1. Cu4Te5Se [Pmmn], neutral Cu vacancy, Cu-rich: ML-r2SCAN+rVV10 E_f 0.42 eV